# Properties predicted by machine learning for possibly hypothetical materials

According to ML-r²SCAN, K2O26PdS8(001) (space group P-1) has an IP of 7.26 eV. According to ML-r²SCAN, In in Al at 500 K has an intergranular segregation free energy of -0.51 eV. According to an ML model of a dielectric-dependent hybrid with spin–orbit coupling, the junction between KTaO3 and SrZrO3 on SrTiO3(001) (remark: this method failed a lab check) has a valence band offset E_v(KTaO3) − E_v(SrZrO3) of 0.14 eV. According to ML-r2SCAN with HSE06 band edges, Zn on a GaN(000-1) substrate (remark: this method failed a lab check) has a barrier height Φ_Bn of 1.29 eV. According to ML-r²SCAN, F7NbSr (space group P2_1/m) has a mean κ_lat at 300 K with no phonon–isotope scattering (r2SCAN phonon BTE) of 1.10 W m⁻¹ K⁻¹. At the ML-r2SCAN+rVV10 level, glassy Sb0.7Ta0.3 (remark: a learned potential made the glass) shows a density of 8.68 g/cm^3. According to ML-r2SCAN+rVV10, SbH16C17Cl2O3 (space group C2) has an estimated bandgap energy of 2.18 eV. According to ML-r²SCAN, O6SiSr2Ti (space group Pna2_1) has an estimated bandgap energy of 3.76 eV. At the ML-r2SCAN+rVV10 with HSE06 band edges level, the VS2/monolayer WSe2 junction (remark: this method failed a lab check) shows a barrier height Φ_Bn of 1.75 eV. According to ML-r2SCAN+U, F12LiPu2Rb3 (space group P-3m1) has a bulk modulus of 37.8 GPa. At the ML-r2SCAN with HSE06 band edges level, Y2C on a 4H-SiC(000-1) substrate (remark: this method failed a lab check) shows a barrier height Φ_Bn of 2.42 eV. According to ML-HSE06 with spin–orbit coupling, the junction between Ga0.625Al0.375Sb and Al0.25Ga0.75As0.9375Sb0.0625 on InP(001) (remark: this method failed a lab check) has a conduction band offset E_c(Al0.25Ga0.75As0.9375Sb0.0625) − E_c(Al0.375Ga0.625Sb) of -0.50 eV. According to ML-r2SCAN+rVV10 with HSE06 band edges, YZn(110) [Pm-3m]/BeAl2O4(100) [Pnma], coincidence cell 3 (remark: this method failed a lab check) has a barrier height Φ_Bn of 3.76 eV. According to ML-r²SCAN, LaBiO2S (space group P21/m) (at 300 K) has an isotopically pure κ_ph of 3.5 W m⁻¹ K⁻¹. At the ML-r2SCAN with HSE06 band edges level, a Cl substitutional on O in BaO17Si5Y4 (space group P2_1/m) (in the growth that favours it most) (remark: further charges may be stable) shows a midgap formation energy of 1.31 eV. At the ML-r2SCAN+rVV10 level, glassy Zn0.83Al0.17O1.085 (remark: a learned potential made the glass) shows a Young modulus of 92 GPa. According to ML-r2SCAN+rVV10 with HSE06 band edges, Pnma AlO2H(100) on R-3m NaTlO2(10-11) has a valence band offset E_v(AlO2H) − E_v(NaTlO2) of -1.05 eV. According to ML-r²SCAN, glassy Mg0.51Si0.43Sr0.06O1.43 (remark: a learned potential made the glass) has an estimated energy gap including band tails of 4.24 eV. At the ML-HSE level, Ge6N11Sm3 (space group P4bm) (remark: 4f levels left out) shows an estimated bandgap energy of 4.01 eV. At the ML-r2SCAN with HSE06's shift level, glassy Ge0.51Nb0.3Hf0.19O2.15 (remark: a learned potential made the glass; this method failed a lab check) shows an estimated Tauc gap energy E_T of 4.65 eV. According to ML-r2SCAN with HSE06's shift, glassy S16Te31Zr53 (remark: a learned potential made the glass; this method failed a lab check) has an estimated Tauc gap energy E_T of 2.26 eV. At the ML-r²SCAN level, Cu2ScSn2Zn2 (space group C2/m) shows an estimated bandgap energy of 0.00 eV. According to ML-r2SCAN+rVV10, LaPd2Sn(001) (space group Pmmn) has a specific surface energy of 1.07 J/m^2. At the ML-r²SCAN level, MgSe2Zn (space group P-4m2) shows an estimated bandgap energy of 2.46 eV. According to ML-r2SCAN with HSE06 band edges, CoSi2 on a c-BN(110) substrate (remark: this method failed a lab check) has a barrier height Φ_Bn of 2.84 eV. At the ML-r²SCAN level, SiO2/HfO2 (amorphous, oxide dipole layer with Ge/Na = 75/25) (remark: a learned potential made the glass; this method failed a lab check; the HfO2 is largely crystalline) shows a change in threshold voltage of -0.555 V. At the ML-r²SCAN level, CoFeMnPt (space group F-43m) shows a G-modulus of 82 GPa. According to ML-r2SCAN+rVV10, BaNbRbSe4 (space group P2_1/m) has an effective mass of a hole (m*_h) of 1.11 m0. According to ML-r²SCAN, Au4In4Sr3 (space group P6_3/mcm) has a bulk modulus of 56 GPa. At the ML-r²SCAN level, Sb as a dilute alloying solute in Zr (space group Im-3m) shows a ΔH_sol (elemental solute reference) of -1.65 eV. At the ML-r2SCAN+D4 level, Ga2Te3 (space group C2/m) shows a bulk modulus of 18.0 GPa. According to ML-r²SCAN, Co3Fe4Ru (space group R-3m) has a bulk modulus of 210 GPa.